# Neural-network predictions for materials that may not exist

Task: estimate the ML-r2SCAN result for SrCa$_{2}$YAu$_{4}$ (#166).
Answer: plasma frequency 4.89 eV